Approximate values from a learned model:

When Al0.25In0.75As0.625Sb0.375/Al0.625Ga0.375Sb on a (001) InAs0.625P0.375 substrate is calculated with ML-HSE06 + spin-orbit coupling (remark: this method failed a lab check), the electron barrier from the first layer into the second is 0.8 eV.
We ran ML-HSE06 + spin-orbit coupling on Si0.5Ge0.5/Si0.46875Ge0.46875Sn0.0625 on a (001) Ge substrate (remark: this method failed a lab check) and found that its electron barrier from the first layer into the second is 0.1 eV.
When In0.3125Al0.375Ga0.3125As/In0.375Al0.625P on AlAs(001) is calculated with ML-HSE06 + spin-orbit coupling (remark: this method failed a lab check), the electron barrier from the first layer into the second is 0.0 eV.
When In0.875Ga0.125As/Al0.1875Ga0.8125As on InAs(001) is calculated with ML-HSE06 + spin-orbit coupling (remark: this method failed a lab check), the electron barrier from the first layer into the second is 0.4 eV.
When Si0.46875Ge0.53125/Si on a (001) Si0.40625Ge0.59375 substrate is calculated with ML-HSE06 + spin-orbit coupling (remark: this method failed a lab check), the electron barrier from the first layer into the second is -0.5 eV.
When Si0.5625Ge0.4375/Si0.6875Ge0.3125 on a (001) GaAs substrate is calculated with ML-HSE06 + spin-orbit coupling (remark: this method failed a lab check), the electron barrier from the first layer into the second is -0.1 eV.
We ran ML-HSE06 + spin-orbit coupling on Al0.0625Ga0.9375Sb/InSb on a (001) GaSb substrate (remark: this method failed a lab check) and found that its electron barrier from the first layer into the second is -0.2 eV.
When In0.9375Ga0.0625As/In0.5Al0.5As0.3125Sb0.6875 on a (110) InAs0.9375Sb0.0625 substrate is calculated with ML-HSE06 + spin-orbit coupling (remark: this method failed a lab check), the electron barrier from the first layer into the second is 1.1 eV.
When Al0.8125Ga0.1875As0.125Sb0.875/In0.125Al0.625Ga0.25As0.5Sb0.5 on a (001) InP substrate is calculated with ML-HSE06 + spin-orbit coupling (remark: this method failed a lab check), the electron barrier from the first layer into the second is 0.1 eV.
When CdTe/Zn0.5Mg0.5Te on a (110) GaSb substrate is calculated with ML-HSE06 + spin-orbit coupling (remark: this method failed a lab check), the electron barrier from the first layer into the second is 0.7 eV.
When In0.25Ga0.75Sb/In0.75Al0.25Sb on a (001) In0.5Ga0.5Sb substrate is calculated with ML-HSE06 + spin-orbit coupling (remark: this method failed a lab check), the electron barrier from the first layer into the second is 0.3 eV.
We ran ML-HSE06 + spin-orbit coupling on GaAs0.4375Sb0.5625/Zn0.6875Cd0.3125Se on a (001) InP substrate (remark: this method failed a lab check) and found that its electron barrier from the first layer into the second is -0.2 eV.
We ran ML-HSE06 + spin-orbit coupling on GaP0.25Sb0.75/In0.625Ga0.375As on a (001) InP substrate (remark: this method failed a lab check) and found that its electron barrier from the first layer into the second is -0.8 eV.
When GaAs0.25Sb0.75/In0.125Ga0.875As on a (001) In0.25Ga0.75As substrate is calculated with ML-HSE06 + spin-orbit coupling (remark: this method failed a lab check), the electron barrier from the first layer into the second is -0.5 eV.
We ran ML-HSE06 + spin-orbit coupling on In0.75Ga0.25As0.8125Sb0.1875/In0.75Al0.0625Ga0.1875As on InP(001) (remark: this method failed a lab check) and found that its electron barrier from the first layer into the second is 0.0 eV.
We ran ML-HSE06 + spin-orbit coupling on GaAs0.6875P0.3125/Si0.59375Ge0.34375Sn0.0625 on a (110) Ge substrate (remark: this method failed a lab check) and found that its electron barrier from the first layer into the second is -0.3 eV.
When InP0.6875Sb0.3125/In0.8125Al0.1875As on a (001) GaSb substrate is calculated with ML-HSE06 + spin-orbit coupling (remark: this method failed a lab check), the electron barrier from the first layer into the second is -0.2 eV.
When AlAs0.0625P0.9375/In0.375Al0.625P on a (001) AlP substrate is calculated with ML-HSE06 + spin-orbit coupling (remark: this method failed a lab check), the electron barrier from the first layer into the second is 0.1 eV.
We ran ML-HSE06 + spin-orbit coupling on Al0.875Ga0.125Sb/InAs on a (001) In0.375Al0.625As substrate (remark: this method failed a lab check) and found that its electron barrier from the first layer into the second is -0.9 eV.
We ran ML-HSE06 + spin-orbit coupling on MgS0.3125Te0.6875/Zn0.3125Mg0.6875Te on ZnTe(001) (remark: this method failed a lab check) and found that its electron barrier from the first layer into the second is 0.2 eV.
We ran ML-HSE06 + spin-orbit coupling on Zn0.6875Mg0.3125S0.1875Se0.8125/AlP on a (110) GaAs substrate (remark: this method failed a lab check) and found that its electron barrier from the first layer into the second is -0.2 eV.
When GaP/In0.125Al0.875As on a (110) GaAs substrate is calculated with ML-HSE06 + spin-orbit coupling (remark: this method failed a lab check), the electron barrier from the first layer into the second is 0.0 eV.
When CdTe/ZnTe on a (001) MgSe0.3125Te0.6875 substrate is calculated with ML-HSE06 + spin-orbit coupling (remark: this method failed a lab check), the electron barrier from the first layer into the second is 0.5 eV.
We ran ML-HSE06 + spin-orbit coupling on Hg0.6875Zn0.3125S0.0625Te0.9375/AlAs0.5Sb0.5 on a (001) CdTe substrate (remark: this method failed a lab check) and found that its electron barrier from the first layer into the second is 0.7 eV.
We ran ML-HSE06 + spin-orbit coupling on In0.25Al0.75As0.4375Sb0.5625/Zn0.375Cd0.0625Mg0.5625Se0.8125Te0.1875 on InAs(001) (remark: this method failed a lab check) and found that its electron barrier from the first layer into the second is -0.3 eV.
When GaAs0.9375P0.0625/Si0.53125Ge0.46875 on a (001) Si0.75Ge0.25 substrate is calculated with ML-HSE06 + spin-orbit coupling (remark: this method failed a lab check), the electron barrier from the first layer into the second is -0.2 eV.
When AlSb/In0.1875Al0.4375Ga0.375Sb on a (001) InAs0.875P0.125 substrate is calculated with ML-HSE06 + spin-orbit coupling (remark: this method failed a lab check), the electron barrier from the first layer into the second is 0.0 eV.
When GaAs0.3125Sb0.6875/In0.375Al0.3125Ga0.3125As0.875Sb0.125 on a (001) GaSb substrate is calculated with ML-HSE06 + spin-orbit coupling (remark: this method failed a lab check), the electron barrier from the first layer into the second is -0.1 eV.
When GaAs0.3125Sb0.6875/GaSb on ZnTe(110) is calculated with ML-HSE06 + spin-orbit coupling (remark: this method failed a lab check), the electron barrier from the first layer into the second is 0.5 eV.
When GaAs0.6875Sb0.3125/Hg0.25Mg0.75Se on a (001) AlAs0.375Sb0.625 substrate is calculated with ML-HSE06 + spin-orbit coupling (remark: this method failed a lab check), the electron barrier from the first layer into the second is 0.1 eV.
When In0.5625Ga0.4375As/In0.0625Ga0.9375As0.5Sb0.5 on a (001) InAs substrate is calculated with ML-HSE06 + spin-orbit coupling (remark: this method failed a lab check), the electron barrier from the first layer into the second is 0.4 eV.
We ran ML-HSE06 + spin-orbit coupling on In0.8125Ga0.1875As0.875P0.125/In0.0625Ga0.9375As0.875P0.125 on GaAs(001) (remark: this method failed a lab check) and found that its electron barrier from the first layer into the second is 0.5 eV.